Rough figures, taken from calculations and perturbed at random.

The table lists the approximate r2SCAN three-dimensional diffusion barrier (upper limit) for the Zn–vacancy pair moving on the Ga sublattice in gallium(III) oxide (C2/m, #12, β-phase, q = -4) (remark: The guest and the vacancy have formal charges of one sign, so they may repel, and be kept together only by the definition) as 2.02 eV.
Approximate r2SCAN three-dimensional diffusion barrier (upper limit) for Be hopping between interstitial positions in IGZO (P2/m, #10, ordered crystalline, q = +2): 3.88 eV.
Evaluating the three-dimensional diffusion barrier (upper limit) for H hopping between interstitial positions in ordered In0.5Ga0.5As (P-4m2, #115, ordered zinc-blende, q = +1) with approximate r2SCAN gives 1.26 eV.
Method: approximate r2SCAN; property: three-dimensional diffusion barrier (upper limit); structure: H hopping between interstitial positions in silicon dioxide (P3221, #154, α-quartz, q = -1); value: 0.24 eV.
The predicted three-dimensional diffusion barrier (upper limit) for Br hopping between interstitial positions in stannous oxide (P4/nmm, #129, tetragonal, q = +1), using approximate r2SCAN, is about 2.16 eV.
Here the three-dimensional diffusion barrier (upper limit) for Zn migration by the interstitial mechanism in HfZrO4 (Pc, ordered ferroelectric, charge +2) is given by approximate r2SCAN as 3.01 eV.
In the case of Fe hopping between interstitial positions in molybdenum disulphide (P63/mmc, #194, bulk 2H, q = 0, unpaired electrons: 2) (remark: By the program's test, r2SCAN's top is a crossing of two electronic states, and not a smooth saddle; In r2SCAN, at the highest saddle, 1.0 electrons are in levels that lie above the host's conduction edge or under 0.15 eV below it, so they may be the host's, and the defect may not hold this charge there), the three-dimensional diffusion barrier (upper limit) from approximate r2SCAN is 3.33 eV.
What does approximate r2SCAN give for the three-dimensional diffusion barrier (upper limit) of the Be–vacancy pair moving on the La sublattice in lanthana (P-3m1, #164, hexagonal, q = -4) (remark: The guest and the vacancy have formal charges of one sign, so they may repel, and be kept together only by the definition)? 1.8 eV.
